Formula & Symmetry & Case & Method & Remark & Result \\
\hline
Al12SnGe7 & P21/m, monoclinic & - & ML-DFT-r2SCAN & - & Drude plasma frequency 3.14 eV \\
La2IrC2 & I4/mmm & (112) surface & ML-DFT-r2SCAN & - & surface energy γ 0.88 J/m2 \\
YCu2As2 & P-3m1, trigonal & - & ML-DFT-r2SCAN & - & Drude plasma frequency 4.29 eV \\
KNaSb2S2 & P-3m1, trigonal & - & ML-HSE06+D3 & - & predicted band-gap energy 0.50 eV \\
Nb4N5 on CdS(10-10) & - & - & ML-DFT-r2SCAN & - & interfacial energy per unit area (γ_int) 1.13 J/m2 \\
Ca2La10Ga4P3 & I4/mcm, tetragonal & (103)-oriented surface & ML-r2SCAN+rVV10 & - & surface energy γ 1.05 J/m2 \\
Gd2CO5 & Cmcm, orthorhombic & - & ML-DFT-r2SCAN & - & mean linear CTE at 300 K 7.2 ppm/K \\
monolayer PdS2 on ZrSiSe & - & - & ML-r2SCAN+rVV10 with HSE06 band edges & this method failed a lab check & n-type Schottky barrier 0.92 eV \\